ML-r²SCAN gives the (1 0 5) surface plane of Sc8Co21 [I4_1/a] a surface energy of 2.1 J/m^2.
ML-r2SCAN+rVV10 gives the (1 0 3) surface plane of Zn4Ta2SrNaO8 [P4/mmm] a surface energy of 0.9 J/m^2.
ML-r2SCAN+U+rVV10 predicts that the (0001) surface plane of Ca4NiO6H2 [P-3] has a surface energy of 0.4 J/m^2.
ML-r2SCAN+rVV10 predicts that the (1 1 0) surface plane of TlRbI4 [I4_1/a] has a surface energy of 0.2 J/m^2.